Calculated results with some random noise added

At the approximate HSE06 level, the S_O-W_Hf complex in monoclinic HfO2 [P21/c] (remark: some electrons of S_O–W_Hf(-4) may be the host's own; some electrons of W_Hf(-3) may be the host's own; a level of S_O–W_Hf may be missing) shows an E_bind for S_O′ + W_Hf′′′ → (S_O–W_Hf)′′′′ (energy cost of separating the pair) of 1.05 eV.